Estimates, from a fitted model

# ML-estimated static permittivity
DyH3Se3: 12
Be2PrB5O11: 7.5
Pd3Zn2O8: 11
NbPrCa2O6: 30
GdEr2Ta3GeO14: 19
LuYS3: 17
ZnBa2TeO6: 16
Fe3MnEr3O11: 23
Sr4Cs7F15: 7.6
Ia-3 In1.22Pb0.78O3.104: 17
CaBa2Si2O7 (P-421m, tetragonal): 10
WSr3Se6: 15
IrRbK3O4: 9
Mn2W3O8: 13
Pb0.96Sn0.04Te: 410
Ti2La2SiS9: 21
NiSiSnO5: 9
Mg2Ba2As2O: 20
As0.8S0.2: 16
Cu2MgWO6: 13
GaMgO3: 10
Eu2Te3MoO12: 19
EuSi0.4S0.6O3: 11
NaSi3HO7: 5.7